Values estimated by a neural network for materials that may not exist

CH4FeCl3 in P1 was studied in ML-r2SCAN+U+rVV10, where its hole mass equals 7 m_e. Within ML-r2SCAN+rVV10, averaged at 300 K, Mn3Cd3Hg2As4Br4 in Pmm2, #25 is found to have a mean hole mass of 0.5 mₑ. CaMnBr4 in C2/m was studied in ML-r2SCAN+U+rVV10, where its hole mass equals 2.0 m_e. Within ML-r2SCAN+rVV10, KBiMnS3 in P2_1/m, #11 is found to have a hole mass of 2.8 m_e. Li2YBiSe2O2 in P2/m, #10 was studied in ML-r²SCAN, where its hole mass equals 0.5 m_e. Within ML-r²SCAN, As2(VO4)3 in R-3, #148 is found to have a hole mass of 14 m_e. Within ML-r2SCAN+rVV10, C10H8F2O2 in P-1, #2 is found to have a hole mass of 7 m_e. Within ML-r²SCAN, Cs2KRhH6 in C2/c, #15 is found to have a hole mass of 34 m_e. Li2Al3Si3AgTe12 in C2, #5 was studied in ML-r2SCAN+rVV10, where its hole mass equals 0.9 m_e. Within ML-r²SCAN, Na2TmScV2P2O14 in P2_1/c, #14 is found to have a hole mass of 12 m_e. Rb3LaF6 in C2/m, #12 was studied in ML-r²SCAN, where its hole mass equals 10 m_e. MgHfO4·H2O in P2_1/c, #14 was studied in ML-r²SCAN, where its hole mass equals 4 m_e. Within ML-r2SCAN+rVV10, NbTeOF7 in Cm, #8 is found to have a hole mass of 7 m_e. Within ML-r2SCAN+rVV10, ZrMoO5 in Pnma, #62 is found to have a hole mass of 2.8 m_e. Within ML-r²SCAN, Ra3ZrF10 in Cmcm, #63 is found to have a hole mass of 14 m_e. Within ML-r²SCAN, Ac2MnO2Se2 in P-4m2, #115 is found to have a hole mass of 2.3 m_e. Within ML-r²SCAN, Zn2Cr6Cu2AuCl18F5 in P-1, #2 is found to have a hole mass of 20 m_e. Mg2Hf5O12 in P-1, #2 was studied in ML-r²SCAN, where its hole mass equals 5 m_e. Co2As2O7 (cobalt pyroarsenate) in P-1, #2 was studied in ML-r²SCAN, where its hole mass equals 19 m_e. TlMn2K2Cl7 in C2/m, #12 was studied in ML-r2SCAN+U+rVV10, where its hole mass equals 6 m_e. BaUO2(PO4)F in P2_1/c, #14 was studied in ML-r²SCAN, where its hole mass equals 9 m_e. Within ML-r2SCAN+rVV10, Zn3P2Se6S2 in Cmc2_1, #36 is found to have a hole mass of 1.0 m_e. Within ML-r2SCAN+U, Ba2LaCu2FeO7 in Pmmm, #47 is found to have a hole mass of 0.5 m_e. Within ML-r²SCAN, Ba6SrNi2W3O18 in I4mm is found to have a hole mass of 2.8 m_e. Sr2SnPdF6 in P1, #1 was studied in ML-r²SCAN, where its hole mass equals 3.1 m_e. V3O8 in Pnnm, #58 was studied in ML-r2SCAN+U, where its hole mass equals 4 m_e. Ga2BAs3O12 in P6_3/m, #176 was studied in ML-r²SCAN, where its hole mass equals 9 m_e. RbIO2F2 (rubidium difluoroiodate) in Pca2_1, #29 was studied in ML-r²SCAN, where its hole mass equals 5 m_e. Within ML-r2SCAN+U, Ba3Sc2Ga4Ge6O24 in P2_1/c, #14 is found to have a hole mass of 12 m_e. CaSiP2 in C2/c, #15 was studied in ML-r²SCAN, where its hole mass equals 1.3 m_e. Within ML-r²SCAN, Cs3InGa8 in I-4m2 is found to have a hole mass of 0.24 m_e. Within ML-HSE06 with spin-orbit coupling where it matters, averaged at 300 K, over all directions, In32AsP31 in P-43m, #215 is found to have a mean hole mass in HSE06 of 0.6 mₑ.